orthorhombic beryllium silicate (Immm) was studied in ML-r²SCAN, where its electronic dielectric permittivity ε_el (r2SCAN meta-GGA) equals 2.91. Within ML-r²SCAN+rVV10, a cubic sodium bromide(1 1 0) slab (F-43m) is found to have a valence band maximum below the vacuum level of 6.92 eV. Within ML-r²SCAN+rVV10 with HSE06 band edges, the Al(001)/rock salt-type LiCl(001) interface is found to have an electron Schottky barrier of 4.10 eV. orthorhombic La8PdIn2 (Immm) was studied in ML-r²SCAN, where its unscreened plasma frequency equals 2.38 eV.